ML estimates for possibly hypothetical materials.

| Crystal | Space group | Method | Refractive index (RI) |
|---|---|---|---|
| CsVO3 | P-3 | ML-PBE0, of the electrons alone, at long wavelengths | 1.68 |
| KNiBO3 | P2_13 | ML-HSE06, on the structure from r2SCAN+U, of the electrons alone, at long wavelengths | 1.618 |
| SnSb6O11 | Cmcm | ML-HSE06 | 2.15 |
| silicon monotelluride | R3m | ML-r2SCAN and r2SCAN+rVV10 | 5.54 |
| CsK3Ta3SbO12 | P4mm | ML-r2SCAN, of the electrons alone, at long wavelengths | 2.04 |
| RaBaF4 | Cmc21 | ML-r2SCAN, of the electrons alone, at long wavelengths | 1.536 |
| Ca4BiAsO | I4mm | ML-r²SCAN | 2.76 |
| In3PS3 | P2_13 | ML-HSE06 | 2.55 |
| TlBrI2 | C2/c | ML-HSEsol, of the electrons alone, at long wavelengths | 2.30 |
| KVN2 | Fd-3m | ML-r²SCAN | 3.07 |
| LiIn3As2Se2 | P-4m2 | ML-HSE06 | 2.78 |
| ZnAl2Te2Se2 | C2 | ML-HSE06 | 2.53 |
| Gd3YO6 | R-3 | ML-GGA-PBEsol | 2.07 |
| phase II phosphorus pentachloride | - | ML-HSE06 | 1.77 |
| Sm3Au3Te4 | I-43d | ML-r2SCAN and r2SCAN+rVV10 | 4.26 |
| SnS3 | Aea2 | ML-r2SCAN and r2SCAN+rVV10 | 2.82 |